Machine-learning estimates for known or invented materials (not first-principles results):

NbMnSi (Imm2, No. 44) was studied in ML-r²SCAN, where its estimated electronic band gap equals 0.00 eV.
Sr4Ca2La6Y3Ga10 (P-42m, No. 111) was studied in ML-r²SCAN, where its estimated electronic band gap equals 0.00 eV.
Within ML-r²SCAN, CaNi5In2 (R-3m, No. 166) is found to have an estimated electronic band gap of 0.00 eV.
Within ML-r²SCAN, CsCaSb (P4/nmm, No. 129) is found to have an estimated electronic band gap of 1.97 eV.
KCs3Zn2B4O10 (P-1, No. 2) was studied in ML-r²SCAN, where its estimated electronic band gap equals 4.06 eV.
ScInAl2O6 (P2/m, No. 10) was studied in ML-r²SCAN, where its estimated electronic band gap equals 3.77 eV.
CsHo2TaP2O11 (Imm2, No. 44) was studied in ML-r2SCAN+rVV10 (remark: 4f levels left out), where its estimated electronic band gap equals 4.17 eV.
Within ML-BEEF-vdW, Ni3Au (Pmmn) is found to have an estimated electronic band gap of 0.00 eV.
U10C3Bi4 (I4/mmm) was studied in ML-r²SCAN, where its estimated electronic band gap equals 0.00 eV.
Within ML-r2SCAN+rVV10, Ca3La2Ni7 (R3m, No. 160) is found to have an estimated electronic band gap of 0.00 eV.
NOI (P2_1/c, No. 14) was studied in ML-r2SCAN+rVV10, where its estimated electronic band gap equals 1.59 eV.
Within ML-r2SCAN+U+rVV10, TlCuO (I-4m2, No. 119) is found to have an estimated electronic band gap of 0.86 eV.